Machine-learning estimates, not calculations

ML-HSE06 predicts that Mo on Ga's site next to interstitial Co in zinc-blende GaAs (F-43m) has a binding energy E_b (positive if bound) for p-type limit, E_F = E_v of -0.42 eV.
ML-predicted HSE06 gives Li incorporated on the Zr sublattice complexed with Y incorporated on the Hf sublattice in HZO (Pc) (chemically ordered alloy) a binding energy E_b (positive if bound) for neutral pair from neutral constituents of 1.18 eV.
surrogate HSE06 predicts that a vacancy of C next to interstitial Mn in C (Fd-3m) has a binding energy E_b (positive if bound) for (V_C-Mn_i)^- from V_C^- + Mn_i^0 of 8.04 eV.
surrogate HSE06 gives Fe incorporated on the Al sublattice complexed with Ga incorporated on the Al sublattice in 2H-aluminum nitride a binding energy E_b (positive if bound) for neutral pair from neutral constituents of -0.02 eV.
ML-estimated HSE06 predicts that C incorporated on the N sublattice complexed with Nb incorporated on the Ga sublattice in wurtzite gallium nitride has a binding energy E_b (positive if bound) for neutral pair from neutral constituents of 2.71 eV.
surrogate HSE06 predicts that Se on C's site next to interstitial O in 4H-SiC (P63mc) has a binding energy E_b (positive if bound) for (Se_C-O_i)^2+ from Se_C^2+ + O_i^0 of -0.03 eV.
ML-predicted HSE06 predicts that F incorporated on the O sublattice complexed with an interstitial N atom in cubic scandium oxide has a binding energy E_b (positive if bound) for neutral pair from neutral constituents of 3.29 eV.
ML-estimated HSE06 gives Hf on Al's site next to Ta on Al's site in theta-Al2O3 (C2/m) a binding energy E_b (positive if bound) for n-type limit, E_F = E_c of 1.1 eV.
ML-predicted HSE06 predicts that Mg on Zr's site next to Zn on Zr's site in monoclinic ZrO2 (P21/c) has a binding energy E_b (positive if bound) for E_F = E_v + E_g/2 of -0.53 eV.
ML-HSE06 gives Sn incorporated on the In sublattice complexed with Ti incorporated on the Ga sublattice in IGZO (P2/m) (chemically ordered alloy) a binding energy E_b (positive if bound) for (Sn_In-Ti_Ga)^2+ from Sn_In^+ + Ti_Ga^+ of -0.28 eV.
estimated HSE06 gives In incorporated on the Hf sublattice complexed with an interstitial Fe atom in monoclinic hafnium oxide a binding energy E_b (positive if bound) for neutral pair from neutral constituents of 3.56 eV.
surrogate HSE06 predicts that Ca incorporated on the In sublattice complexed with Zn incorporated on the In sublattice in cubic indium phosphide (F-43m) has a binding energy E_b (positive if bound) for E_F = E_v + E_g/2 of -0.28 eV.
ML-HSE06 gives Br on As's site next to Cu on In's site in CuAu-I ordered InGaAs2 (P-4m2) (an ordered alloy) a binding energy E_b (positive if bound) for (Br_As-Cu_In)^0 from Br_As^2+ + Cu_In^2- of 1.47 eV.
ML-predicted HSE06 predicts that Ge incorporated on the Ga sublattice complexed with an interstitial F atom in 3C-gallium phosphide has a binding energy E_b (positive if bound) for E_F = E_v + E_g/2 of 0.47 eV.
estimated HSE06 predicts that N on Si's site next to O on Si's site in zinc-blende SiGe (F-43m) (an ordered alloy) has a binding energy E_b (positive if bound) for E_F = E_v + E_g/2 of 0.92 eV.
surrogate HSE06 predicts that Nb on In's site next to interstitial H in bixbyite In2O3 (Ia-3) has a binding energy E_b (positive if bound) for neutral pair from neutral constituents of -0.47 eV.
ML-HSE06 gives Na incorporated on the Cd sublattice complexed with Ti incorporated on the Cd sublattice in zinc-blende cadmium telluride (F-43m) a binding energy E_b (positive if bound) for (Na_Cd-Ti_Cd)^0 from Na_Cd^- + Ti_Cd^+ of 0.32 eV.
surrogate HSE06 gives a N-on-O antisite complexed with Na incorporated on the Si sublattice in disilicon dinitride oxide (Cmc21) a binding energy E_b (positive if bound) for neutral pair from neutral constituents of 2.15 eV.
ML-estimated HSE06 gives Ca incorporated on the Mo sublattice complexed with an interstitial K atom in 2H-molybdenum disulfide a binding energy E_b (positive if bound) for E_F = E_v + E_g/2 of 0.92 eV.
ML-HSE06 gives F incorporated on the O sublattice complexed with Hf incorporated on the Be sublattice in α-beryllium oxide a binding energy E_b (positive if bound) for E_F = E_v + E_g/2 of -1.44 eV.
surrogate HSE06 gives K on Mg's site next to P on O's site in MgO (Fm-3m) a binding energy E_b (positive if bound) for neutral pair from neutral constituents of 2.67 eV.
surrogate HSE06 gives Br on O's site next to Cl on O's site in rutile GeO2 (P42/mnm) a binding energy E_b (positive if bound) for (Br_O-Cl_O)^2+ from Br_O^+ + Cl_O^+ of -0.1 eV.
ML-estimated HSE06 gives Pt on Ge's site next to interstitial O in diamond-cubic Ge (Fd-3m) a binding energy E_b (positive if bound) for p-type limit, E_F = E_v of 0.47 eV.
ML-estimated HSE06 predicts that Be on Ti's site next to Ca on Ti's site in tetragonal SrTiO3 (I4/mcm) has a binding energy E_b (positive if bound) for n-type limit, E_F = E_c of -0.07 eV.